Machine-learning estimates, not calculations

AlN, C-Se pair (C_N–Se_N) by ML-HSE06 hybrid DFT (remark: shallow levels aren't counted) → trap level Et − Ev (2+/+) 0.75 eV
β-Ga2O3, vacancy-assisted diffusion of substitutional Ta on Ga sites, 2- charge state by ML-predicted HSE06 hybrid DFT → migration barrier 2.51 eV
α-Al2O3, S-vacancy pair (S_O–V_O) by estimated HSE06 hybrid DFT → pairing energy for Fermi energy at the conduction band edge (energy released on pairing) 0.98 eV
bixbyite Y2O3, Na interstitial migration, 1+ charge state by ML-estimated r2SCAN meta-GGA → migration barrier 1.41 eV
tetragonal SrTiO3, B-Mg pair (B_Ti–Mg_Sr) by estimated HSE06 hybrid DFT (remark: shallow levels aren't counted) → trap level Et − Ev (+/0) 0.59 eV
monoclinic ZrO2 (P21/c), C on Zr's site next to interstitial O by ML-estimated HSE06 hybrid DFT → pairing energy for (C_Zr-O_i)^2+ formed from C_Zr^0 + O_i^2+ (energy released on pairing) 1.28 eV
ZrN (Fm-3m), Bi migration by the vacancy mechanism, rock-salt, on N's site, paired with a vacancy of N by surrogate r2SCAN meta-GGA → migration barrier 4.18 eV
HfZrO4 (Pc, no. 7), Y-N pair (Y_Zr–N_i), ordered alloy by ML-HSE06 hybrid DFT → pairing energy for (Y_Zr-N_i)^3+ formed from Y_Zr^0 + N_i^3+ (energy released on pairing) 0.86 eV